Estimates, from a fitted model

For each compound: ML-estimated atomic volume [Å³]; ML-estimated linear thermal expansion coefficient [10⁻⁶/K]
Ti0.6Y0.4Ge | 18.5 11.3